Crystal  Method  Remark  Result
In0.0625Al0.5Ga0.4375As/In0.0625Al0.5625Ga0.375As on In0.5Al0.5As(001)  ML-HSE06 with spin–orbit coupling  this method failed a lab check  valence band offset E_v(In₀.₀₆₂₅Al₀.₅Ga₀.₄₃₇₅As) − E_v(In₀.₀₆₂₅Al₀.₅₆₂₅Ga₀.₃₇₅As) 0.03 eV
In0.3125Ga0.6875As/AlAs on AlAs(001)  ML-HSE06 with spin–orbit coupling  this method failed a lab check  valence band offset E_v(In₀.₃₁₂₅Ga₀.₆₈₇₅As) − E_v(AlAs) 0.70 eV
interface of InₓGa₁₋ₓAs (x = 0.3125) with In₀.₄₃₇₅Al₀.₅₆₂₅As₀.₆₂₅P₀.₃₇₅ grown on GaAs(001)  ML-HSE06 with spin–orbit coupling  this method failed a lab check  valence band offset E_v(In₀.₃₁₂₅Ga₀.₆₈₇₅As) − E_v(In₀.₄₃₇₅Al₀.₅₆₂₅As₀.₆₂₅P₀.₃₇₅) 0.49 eV
interface of GaAs₁₋ₓSbₓ (x = 0.375) with InₓAl₁₋ₓAs (x = 0.3125) grown on GaAs(001)  ML-HSE06 with spin–orbit coupling  this method failed a lab check  valence band offset E_v(GaAs₀.₆₂₅Sb₀.₃₇₅) − E_v(In₀.₃₁₂₅Al₀.₆₈₇₅As) 0.80 eV
interface of Al₀.₅₆₂₅Ga₀.₄₃₇₅As₀.₆₂₅Sb₀.₃₇₅ with Zn₀.₅Mg₀.₅S₀.₈₇₅Se₀.₁₂₅ grown on GaAs(001)  ML-HSE06 with spin–orbit coupling  this method failed a lab check  valence band offset E_v(Al₀.₅₆₂₅Ga₀.₄₃₇₅As₀.₆₂₅Sb₀.₃₇₅) − E_v(Zn₀.₅Mg₀.₅S₀.₈₇₅Se₀.₁₂₅) 2.24 eV
interface of Hg₀.₃₁₂₅Mg₀.₆₈₇₅S₀.₅₆₂₅Te₀.₄₃₇₅ with CdₓMg₁₋ₓSe (x = 0.1875) grown on ZnTe(001)  ML-HSE06 with spin–orbit coupling  this method failed a lab check  valence band offset E_v(Hg₀.₃₁₂₅Mg₀.₆₈₇₅S₀.₅₆₂₅Te₀.₄₃₇₅) − E_v(Cd₀.₁₈₇₅Mg₀.₈₁₂₅Se) 0.74 eV
In0.5625Ga0.4375As0.75Sb0.25/GaAs on InAs(110)  ML-HSE06 with spin–orbit coupling  this method failed a lab check  valence band offset E_v(In₀.₅₆₂₅Ga₀.₄₃₇₅As₀.₇₅Sb₀.₂₅) − E_v(GaAs) -0.02 eV
interface of Si₀.₆₂₅Ge₀.₂₅Sn₀.₁₂₅ with ZnₓMg₁₋ₓS (x = 0.125) grown on Ge(110)  ML-HSE06 with spin–orbit coupling  this method failed a lab check  valence band offset E_v(Si₀.₆₂₅Ge₀.₂₅Sn₀.₁₂₅) − E_v(Zn₀.₁₂₅Mg₀.₈₇₅S) 2.45 eV
CdTe/Zn0.25Cd0.4375Mg0.3125Te on MgTe(110)  ML-HSE06 with spin–orbit coupling  this method failed a lab check  valence band offset E_v(CdTe) − E_v(Zn₀.₂₅Cd₀.₄₃₇₅Mg₀.₃₁₂₅Te) 0.25 eV
interface of Ge with AlAs₁₋ₓSbₓ (x = 0.25) grown on AlAs(001)  ML-HSE06 with spin–orbit coupling  this method failed a lab check  valence band offset E_v(Ge) − E_v(AlAs₀.₇₅Sb₀.₂₅) 0.75 eV
interface of Si₁₋ₓGeₓ (x = 0.34375) with Ge grown on Si₀.₇₁₈₇₅Ge₀.₂₈₁₂₅(001)  ML-HSE06 with spin–orbit coupling  this method failed a lab check  valence band offset E_v(Si₀.₆₅₆₂₅Ge₀.₃₄₃₇₅) − E_v(Ge) -0.70 eV
AlAs/ZnSe0.9375Te0.0625 on In0.8125Al0.1875As(001)  ML-HSE06 with spin–orbit coupling  this method failed a lab check  valence band offset E_v(AlAs) − E_v(ZnSe₀.₉₃₇₅Te₀.₀₆₂₅) 0.29 eV
GaAs/GaAs0.4375Sb0.5625 on GaAs(110)  ML-HSE06 with spin–orbit coupling  this method failed a lab check  valence band offset E_v(GaAs) − E_v(GaAs₀.₄₃₇₅Sb₀.₅₆₂₅) -0.75 eV
interface of InₓGa₁₋ₓSb (x = 0.1875) with InₓAl₁₋ₓP (x = 0.625) grown on InP(001)  ML-HSE06 with spin–orbit coupling  this method failed a lab check  valence band offset E_v(In₀.₁₈₇₅Ga₀.₈₁₂₅Sb) − E_v(In₀.₆₂₅Al₀.₃₇₅P) 1.42 eV
interface of HgₓZn₁₋ₓSe (x = 0.1875) with InₓGa₁₋ₓP (x = 0.5) grown on GaAs(001)  ML-HSE06 with spin–orbit coupling  this method failed a lab check  valence band offset E_v(Hg₀.₁₈₇₅Zn₀.₈₁₂₅Se) − E_v(In₀.₅Ga₀.₅P) -0.12 eV
interface of MgₓZn₁₋ₓO (x = 0.0625) with AlₓGa₁₋ₓN (x = 0.5) grown on In₀.₃₇₅Al₀.₆₂₅N(101̄0)  ML-HSE06 with spin–orbit coupling  this method failed a lab check  valence band offset E_v(Mg₀.₀₆₂₅Zn₀.₉₃₇₅O) − E_v(Al₀.₅Ga₀.₅N) 0.21 eV